Approximate values: calculated results with some random noise added.

The predicted binding energy (> 0 is attractive) for neutral defects for the complex formed by a nitrogen self-interstitial and a substitutional phosphorus impurity at the nitrogen site in wurtzite gallium(III) nitride, using approximate HSE, is about 0.24 eV.
Approximate r2SCAN with HSE06 band edges predicts the n-SBH for the Mg<sub>2</sub>Cu–SiGe(001) interface (remark: this method failed its lab check) to be about 1.05 eV.
The approximate r²SCAN prediction for the E<sub>seg</sub> per defect of a Σ5(310) grain boundary in Ir with S in hole 1 and N for its roomy atom, in a 2-fold cell is about -1.6 eV.
Turning to Ti on Hf's site next to a vacancy of Hf in monoclinic HfO2 (P21/c) (remark: the host may rearrange around Ti_Hf–v_Hf(-2); Ti_Hf–v_Hf(-4) may not be converged; Ti_Hf–v_Hf can rearrange into a lower defect), the approximate PBE0 (2−/4−) level relative to the valence band maximum amounts to about 2.6 eV.
Approximate HSE | the complex formed by interstitial hydrogen and interstitial hydrogen in cubic cadmium telluride | binding energy (> 0 is attractive) for neutral defects | 2.8 eV
Using approximate HSE06 with spin–orbit coupling, we find that the electron barrier height shift for Se_Si at the a-Ti<sub>0.50</sub>(Si,Ge)0.50/Si<sub>0.5</sub>Ge<sub>0.5</sub> interface (wide sample 6, layer 1, site 1, nearest neighbors: 1 Ge, 3 Si) is about -0.22 eV.
Within approximate r2SCAN+rVV10 with HSE06 band edges, the conduction band offset ΔE<sub>c</sub> (positive if lower in MoSeTe) for a vertical SnO/MoSeTe heterostructure of monolayers comes to 1.78 eV.
We consider largely disordered Pb<sub>3</sub>Al on an a-Al<sub>2</sub>O<sub>3</sub> substrate, with 4.5 O/nm² at the interface (remark: a learned potential made the glass), for which the approximate r²SCAN work of separation with slabs frozen at the interface geometry is about 2.5 J/m².
This section concerns the complex formed by interstitial hydrogen and a zirconium monovacancy in monoclinic HZO (Pc, an ordered alloy), whose metastable (2−/3−) level's depth below the conduction band minimum in approximate HSE is 4.17 eV.
Estimated binding energy (> 0 is attractive) for (N<sub>O</sub>–V<sub>Cu</sub>)<sup>×</sup> formed from N<sub>O</sub><sup>×</sup> + V<sub>Cu</sub><sup>×</sup> for the complex formed by a copper monovacancy and a substitutional nitrogen impurity at the oxygen site in cubic dicopper oxide (Pn-3m) (remark: the host may rearrange around v_Cu(0)) (approximate HSE): about -0.09 eV.
Note on La on an a-HfSiO<sub>4</sub> substrate (remark: a learned potential made the glass): work of separation with slabs frozen at the interface geometry with approximate r²SCAN is about 2.86 J/m².
If approximate HSE06 with spin–orbit coupling is used for In for Ge in the film (site 6, with 3 Ti, 1 Ge and 2 Si as neighbours) at a contact of amorphous Ti0.33(Si,Ge)0.67 on Si0.5Ge0.5, sample 3, the resulting ΔE<sub>seg</sub> (bulk reference) is -1.10 eV.
At the approximate HSE level, the binding energy (> 0 is attractive) for neutral defects for the complex formed by a substitutional sulfur impurity at the arsenic site and a substitutional beryllium impurity at the gallium site in CuAu-I ordered InGaAs<sub>2</sub> (an ordered alloy) is 1.0 eV.
At the approximate r²SCAN level, the lowest energy found at a separation of 3.68 Å relative to the nearest-neighbor pair (charge state +2) for the complex formed by a substitutional silicon impurity at the scandium site and a substitutional fluorine impurity at the oxygen site in bixbyite scandium(III) oxide is 0.78 eV.
Approximate r²SCAN | the interface of Ge on Si0.25Ge0.75(001) (remark: the alloy is an ordered stand-in) | valence band offset ΔE<sub>v</sub> (positive if lower in Si<sub>0.25</sub>Ge<sub>0.75</sub>) | 0.34 eV
